# Properties predicted by machine learning for possibly hypothetical materials (not first-principles results)

[ML-r²SCAN+rVV10] hexagonal LaGa2(0001)/cubic ZrO2(111) interface (remark: this method failed a lab check): interfacial work of separation = 1.41 J m-2
[ML-r²SCAN+rVV10] yellow TlI(001)/cubic La2O3(110) interface (remark: this method failed a lab check): interfacial work of separation = 0.70 J m-2
[ML-r²SCAN+rVV10] face-centered cubic Pb(110)/cubic NaBr(110) interface (remark: this method failed a lab check): interfacial work of separation = 0.29 J m-2
[ML-r²SCAN+rVV10] orthorhombic PbBi2S4(001)/monoclinic LuNbO4(110) interface (remark: this method failed a lab check): interfacial work of separation = 0.80 J m-2
[ML-r²SCAN+rVV10] orthorhombic perovskite YScO3(001)/face-centered cubic Pt(111) interface (remark: this method failed a lab check): interfacial work of separation = 2.19 J m-2
[ML-r²SCAN+rVV10] body-centered cubic K(110)/B1 LiF(100) interface (remark: this method failed a lab check): interfacial work of separation = 0.12 J m-2
[ML-r²SCAN+rVV10] tetragonal BaNb4O6(001)/orthorhombic LaAsTe(101) interface (remark: this method failed a lab check): interfacial work of separation = 0.92 J m-2
[ML-r²SCAN+rVV10] wurtzite-derived Mg2PN3(100)/trirutile-type Bi2MgO6(110) interface (remark: this method failed a lab check): interfacial work of separation = 2.15 J m-2
[ML-r²SCAN+rVV10] monoclinic Ni3Sn4(001)/orthorhombic SnS(100) interface, coincidence cell 2 (remark: this method failed a lab check): interfacial work of separation = 0.73 J m-2
[ML-r²SCAN+rVV10] hexagonal Si3N4(11-20)/trigonal CaI2(0001) interface (remark: this method failed a lab check): interfacial work of separation = 0.26 J m-2
[ML-r²SCAN+rVV10] hexagonal Re(0001)/cubic Y3Al5O12(110) interface (remark: this method failed a lab check): interfacial work of separation = 1.83 J m-2
[ML-r²SCAN+rVV10] hexagonal TaSi2(10-11)/tetragonal SnO2(100) interface (remark: this method failed a lab check): interfacial work of separation = 2.24 J m-2